These calculated values have been blurred a little, so none is exact.

The approximate HSE06 hybrid DFT segregation energy (from the interior of GaAs) for Si replacing Al or Ga at the interface of Al0.25Ga0.75As grown on GaAs(001) (1.56×10¹⁴ cm⁻²) is -0.01 eV.
Approximate HSE06 hybrid DFT segregation energy (from the interior of Si) for the Cu interstitial at the interface between Si0.75Ge0.25 and the Si(001) substrate (1.69×10¹⁴ cm⁻²) (remark: the alloy is an ordered stand-in): about -0.06 eV.
Result for Cl as an interstitial at the interface of Ge on Si(001) (1.69×10¹⁴ per cm²) (remark: another sort of site lies lower), approximate r2SCAN meta-GGA level, segregation energy (from the interior of Si): -0.1 eV.
The value we adopt for the approximate r2SCAN meta-GGA segregation energy (from the interior of Si0.5Ge0.5) of zinc occupying Ge or Si lattice sites at the interface of Si0.5Ge0.5 on (111)-oriented silicon (1.95×10¹⁴ cm⁻²) (remark: the alloy is an ordered stand-in) is 0.01 eV.
